Estimated by a model fitted to DFT

Task: estimate the ML-predicted HSE result for a substitutional yttrium impurity at the scandium site complexed with a substitutional chlorine impurity at the oxygen site in bixbyite scandium(III) oxide.
Answer: complex binding energy (neutral defects, isolated defects minus complex) 0.26 eV

Task: estimate the ML-HSE result for a substitutional antimony impurity at the carbon site complexed with a substitutional chlorine impurity at the carbon site in 4H-carborundum.
Answer: complex binding energy (Fermi energy at the conduction band edge, isolated defects minus complex) 0.41 eV

Task: estimate the ML-predicted r²SCAN result for diffusion of interstitial bromine in rutile titania (P4_2/mnm) (q=+3).
Answer: migration barrier 1.24 eV

Q: What does estimated HSE give for Sn on Si's site next to interstitial Si in β-Si3N4 (P63/m)?
A: The complex binding energy ((Sn_Si-Si_i)^{2-} formed from Sn_Si^{2-} + Si_i^{0}, isolated defects minus complex) is 1.8 eV.

Task: estimate the ML-predicted HSE result for a substitutional magnesium impurity at the germanium site complexed with a substitutional hafnium impurity at the germanium site in α-quartz germanium oxide (P3_121).
Answer: complex binding energy ((Hf_Ge-Mg_Ge)^{1-} formed from Hf_Ge^{0} + Mg_Ge^{1-}, isolated defects minus complex) 0.55 eV

Q: What does ML-HSE give for a beryllium interstitial defect complexed with a substitutional germanium impurity at the aluminum site in zinc-blende aluminium arsenide (F-43m) (remark: shallow levels aren't counted)?
A: The charge-state transition level (3+/1+) under the CBM is 1.52 eV.

Task: estimate the surrogate HSE result for a substitutional niobium impurity at the tin site complexed with a substitutional chlorine impurity at the oxygen site in rutile stannic oxide (P4_2/mnm).
Answer: complex binding energy (Fermi energy at the valence band edge, isolated defects minus complex) -0.48 eV

Task: estimate the ML-estimated HSE result for As on Zr's site next to Si on Zr's site in monoclinic ZrO2 (P21/c) (remark: shallow levels aren't counted).
Answer: charge-state transition level (2+/1+) referenced to the VBM 0.63 eV